La3Ga2CrO9 (space group C2) / ML-DFT (r2SCAN) / conduction-band effective mass: 1.58 mₑ